# ML estimates for possibly hypothetical materials

When the (0001) facet of trigonal V6Sr4Ba6O25 in P-3 is calculated with ML-DFT (r2SCAN), the surface energy γ is 0.53 J m-2. We ran ML-r2SCAN+rVV10 on tetragonal Nb5Si3(100) with a NaCl-type NdTe(100) overlayer (remark: this method failed a lab check) and found that its work of separation is 1.93 J m-2. When cubic CoBa2TeO6 in Fm-3m (calculated at 300 K) is calculated with ML-r2SCAN+U, the isotopically pure lattice thermal conductivity is 5.9 W/(m K). When PbLaTe2 in Pm is calculated with ML-r2SCAN+rVV10, the formation enthalpy is -1.23 eV atom⁻¹.